cubic Ga$_{2}$CaO$_{4}$ [Fd-3m, No. 227]; ML-r2SCAN+U and HSE06; electronic permittivity 3.5
tetragonal BeKAsO$_{4}$ [I-4, No. 82]; ML-r2SCAN; electronic permittivity by r2SCAN 2.6
triclinic Bi$_{8}$Hg$_{7}$CdBr$_{8}$O$_{16}$ [P-1, No. 2]; ML-r2SCAN+rVV10 and HSE06; electronic permittivity 5.3
orthorhombic ZnCaBaS$_{3}$ [Cmcm, No. 63]; ML-r2SCAN and r2SCAN+rVV10; electronic permittivity 4.9
hexagonal CrBa$_{2}$PO$_{6}$ [P6$_{3}$/mmc, No. 194]; ML-PBEsol+U, on the structure from r2SCAN; electronic permittivity 4.2
monoclinic GaBiTl$_{2}$S$_{4}$ [C2/m, No. 12]; ML-r2SCAN; electronic permittivity 9
trigonal BiCa$_{3}$Sb [P3m1, No. 156]; ML-HSE06; electronic permittivity 9
Ca3WO6 [R-3]; ML-r2SCANh; electronic permittivity 3.6
triclinic IrOsSiP$_{7}$ [P1, No. 1]; ML-r2SCAN; electronic permittivity by r2SCAN 15
triclinic C$_{28}$H$_{20}$N$_{2}$ [P-1, No. 2]; ML-HSE06; electronic permittivity 3.4
AgGa3(SO4)2(OH)6 [R-3m]; ML-r2SCAN+U and HSE06; electronic permittivity 2.8
monoclinic B$_{2}$Te$_{3}$ [P2$_{1}$/c, No. 14]; ML-HSE06; electronic permittivity 7.3
rhombohedral InScTl$_{2}$I$_{6}$ [R3, No. 146]; ML-r2SCAN; electronic permittivity by r2SCAN 5.4
Sr4Ca8Sn3P12 [R3]; ML-r2SCAN and r2SCAN+rVV10; electronic permittivity 8.0
cubic Zr$_{3}$PbO$_{4}$F$_{6}$ [Fm-3m, No. 225]; ML-HSE06; electronic permittivity 3.8
orthorhombic Ga$_{2}$AlSe$_{2}$O [Pmn2$_{1}$, No. 31]; ML-HSE06; electronic permittivity 6.0
trigonal K$_{3}$Cs$_{3}$Sb$_{2}$S$_{8}$ [P321, No. 150]; ML-r2SCAN; electronic permittivity by r2SCAN 3.5
cubic Sn$_{2}$NaKO$_{3}$ [P2$_{1}$3, No. 198]; ML-r2SCAN; electronic permittivity by r2SCAN 4.7
monoclinic Mo$_{4}$Y$_{2}$O$_{15}$ [P2$_{1}$/c, No. 14]; ML-HSE06, on the structure from r2SCAN+U; electronic permittivity 3.3
orthorhombic HfNd$_{2}$O$_{5}$ [Cmcm, No. 63]; ML-HSE06; electronic permittivity 3.5
orthorhombic WHg$_{2}$SeO$_{8}$ [Pnc2, No. 30]; ML-r2SCAN; electronic permittivity by r2SCAN 4.7
rhombohedral Cr$_{2}$C$_{3}$N$_{6}$ [R-3c, No. 167]; ML-r2SCAN and HSE06; electronic permittivity 5.2
cubic SiC$_{3}$O$_{8}$ [Ia-3, No. 206]; ML-HSE06; electronic permittivity 2.3
YAl(PO4)2 [I-4m2]; ML-r2SCAN; electronic permittivity by r2SCAN 3.0